Machine-learned estimates follow: all values approximate what the named method would give, and none is a calculation or measurement. Some random noise has been added.

Property: interface segregation energy (lowest-energy interface site minus semiconductor bulk site); system: the Na interstitial at the SiGe(001) face beneath a layer of NiSb (remark: an idealized interface); estimated r2SCAN value: -1.6 eV.
The estimated HSE06 result for the defect-pair binding energy of SiGe, ordered as zinc blende (the real alloy is random) with the Y_Ge substitutional defect sitting right next to one vanadium atom in an interstitial position (remark: all defects neutral) is about 2.4 eV.
The estimated HSE06 value of the total neutral-cluster binding energy for the ZnBeV cluster in germanium is 1.5 eV.
Note that the estimated r2SCAN interface segregation energy (referenced to the dopant inside the semiconductor, negative if the best interface site attracts it) for Mg at a site normally held by Ge in the interfacial region of HfC/Ge(111) (remark: an idealized interface) is -1.4 eV.
Q: What is the estimated r2SCAN+rVV10 relaxed work of separation for In(101) in contact with N-ended TaN(0001) (tungsten carbide structure) across an interface containing 9.0 atoms of F per square nanometre (remark: this method has passed no lab check, and failed one on pairs that react)? A: about 2.0 J/m2.
For reference, the estimated HSE06 pair stabilization energy (energy saved by combining two neutral defects into a neutral complex) for the Hf_i defect adjacent to the La_Ge substitutional defect in Ge is 2.1 eV.
We consider the 1NN complex of the Fe interstitial with substitutional F on the As site in zinc-blende AlAs, for which the estimated HSE06 neutral complex binding energy is about 1.7 eV.
Using estimated HSE06, we find that the binding energy (energy released when two neutral defects form a neutral pair) for Fe occupying one Ge site and interstitial Fe side by side in Ge is 1.9 eV.
In the estimated HSE06 description of a defect pair in SiGe, ordered as zinc blende (the real alloy is random) with the Cr_i defect next to Al at an interstitial site, the pairing energy (isolated neutral defects minus neutral pair, positive if bound) is 1.0 eV.
For the Au(001)/α-cristobalite-type SiO2(101) interface after the addition of 1/4 ML of Cr (remark: this method failed a lab check: a work of adhesion's change between two substrates), the relaxed separation work expected from estimated r2SCAN+rVV10 is about 0.3 J/m².
